{"compound": "NdGa2(0001) covered by hexagonal C(0001)", "method": "ML-r2SCAN+rVV10", "remark": "this method failed a lab check", "work of separation W_sep [J/m2]": 1.5}
{"compound": "R-3c LaAlO3(01-12) on P3121 Te(10-10)", "method": "ML-r2SCAN+rVV10", "remark": "this method failed a lab check", "work of separation W_sep [J/m2]": 0.8}
{"compound": "HfGe2(001) covered by Ir4Si5(001)", "method": "ML-r2SCAN+rVV10", "remark": "this method failed a lab check", "work of separation W_sep [J/m2]": 2.5}
{"compound": "HfSe3(10-1) covered by TaRuSb(110)", "method": "ML-r2SCAN+rVV10", "remark": "this method failed a lab check", "work of separation W_sep [J/m2]": 1.7}
{"compound": "SrO(100) covered by Cu2WS4(001)", "method": "ML-r2SCAN+rVV10", "remark": "this method failed a lab check", "work of separation W_sep [J/m2]": 0.4}
{"compound": "LaBO3(101) covered by ZnSnSb2(110)", "method": "ML-r2SCAN+rVV10", "remark": "this method failed a lab check", "work of separation W_sep [J/m2]": 0.5}
{"compound": "PdSb2(111) covered by Zn(0001)", "method": "ML-r2SCAN+rVV10", "remark": "this method failed a lab check", "work of separation W_sep [J/m2]": 1.7}
{"compound": "F-43m ZnS(100) on P-3m1 La2O3(01-11)", "method": "ML-r2SCAN+rVV10", "remark": "this method failed a lab check", "work of separation W_sep [J/m2]": 1.1}
{"compound": "Ba3P2O8(0001) covered by Lu2SiO5(11-1)", "method": "ML-r2SCAN+rVV10", "remark": "this method failed a lab check", "work of separation W_sep [J/m2]": 1.2}
{"compound": "I41/amd ZrSiO4(100) on P4/nmm LaSF(001)", "method": "ML-r2SCAN+rVV10", "remark": "this method failed a lab check", "work of separation W_sep [J/m2]": 0.9}
{"compound": "RbBr(100) covered by Bi4Si3O12(100)", "method": "ML-r2SCAN+rVV10", "remark": "this method failed a lab check", "work of separation W_sep [J/m2]": 0.3}
{"compound": "I41/amd HfSiO4(110) on Pm-3m BaSnO3(100)", "method": "ML-r2SCAN+rVV10", "remark": "this method failed a lab check", "work of separation W_sep [J/m2]": 1.2}
{"compound": "CaMg2As2(10-11) covered by YP(100), coincidence cell 2", "method": "ML-r2SCAN+rVV10", "remark": "this method failed a lab check", "work of separation W_sep [J/m2]": 0.8}
{"compound": "YPt3(100) covered by Pd2B(010)", "method": "ML-r2SCAN+rVV10", "remark": "this method failed a lab check", "work of separation W_sep [J/m2]": 3.3}
{"compound": "P63/mmc Ru(0001) on I-42m Cu2HgSiTe4(110)", "method": "ML-r2SCAN+rVV10", "remark": "this method failed a lab check", "work of separation W_sep [J/m2]": 2.2}
{"compound": "cubic CdS(100) covered by IrSi(101)", "method": "ML-r2SCAN+rVV10", "remark": "this method failed a lab check", "work of separation W_sep [J/m2]": 1.6}
{"compound": "ScSi(001) covered by CdZnTe2(001) [zincblende (100)], coincidence cell 4", "method": "ML-r2SCAN+rVV10", "remark": "this method failed a lab check", "work of separation W_sep [J/m2]": 1.0}
{"compound": "Mg3Sb2(10-11) covered by PrOBr(001)", "method": "ML-r2SCAN+rVV10", "remark": "this method failed a lab check", "work of separation W_sep [J/m2]": 0.3}
{"compound": "GaS(0001) covered by ScGe2(010)", "method": "ML-r2SCAN+rVV10", "remark": "this method failed a lab check", "work of separation W_sep [J/m2]": 0.7}
{"compound": "Rh2P(100) covered by Ta3B2(111), coincidence cell 3", "method": "ML-r2SCAN+rVV10", "remark": "this method failed a lab check", "work of separation W_sep [J/m2]": 5.6}
{"compound": "MoSe2(0001) covered by ScAl3(100)", "method": "ML-r2SCAN+rVV10", "remark": "this method failed a lab check", "work of separation W_sep [J/m2]": 0.7}
{"compound": "GaPO4(10-12) covered by ZnGeN2(010)", "method": "ML-r2SCAN+rVV10", "remark": "this method failed a lab check", "work of separation W_sep [J/m2]": 1.7}
{"compound": "HfTe3(001) covered by TiSi2(010) (Cmcm)", "method": "ML-r2SCAN+rVV10", "remark": "this method failed a lab check", "work of separation W_sep [J/m2]": 1.4}
{"compound": "ScNi2(111) covered by PtSi(011), coincidence cell 2", "method": "ML-r2SCAN+rVV10", "remark": "this method failed a lab check", "work of separation W_sep [J/m2]": 3.9}
{"compound": "CoGa(110) covered by Ir2P(110)", "method": "ML-r2SCAN+rVV10", "remark": "this method failed a lab check", "work of separation W_sep [J/m2]": 3.8}
{"compound": "Ir2Si(001) covered by YbHg(100)", "method": "ML-r2SCAN+rVV10", "remark": "this method failed a lab check", "work of separation W_sep [J/m2]": 3.5}
{"compound": "SiC2N4(100) covered by RuSb2(101)", "method": "ML-r2SCAN+rVV10", "remark": "this method failed a lab check", "work of separation W_sep [J/m2]": 1.0}
{"compound": "CuGaSe2(101) covered by Ca2Ge(100)", "method": "ML-r2SCAN+rVV10", "remark": "this method failed a lab check", "work of separation W_sep [J/m2]": 1.5}
{"compound": "R-3m GeSb2Te4(0001) on P-3m1 Ba5Ta4O15(0001)", "method": "ML-r2SCAN+rVV10", "remark": "this method failed a lab check", "work of separation W_sep [J/m2]": 0.3}
{"compound": "CaMg2N2(0001) covered by CuAl(001)", "method": "ML-r2SCAN+rVV10", "remark": "this method failed a lab check", "work of separation W_sep [J/m2]": 1.6}
{"compound": "NaBr(100) covered by AgScO2(0001)", "method": "ML-r2SCAN+rVV10", "remark": "this method failed a lab check", "work of separation W_sep [J/m2]": 0.8}
{"compound": "LaYO3(110) covered by LiBr(110)", "method": "ML-r2SCAN+rVV10", "remark": "this method failed a lab check", "work of separation W_sep [J/m2]": 1.1}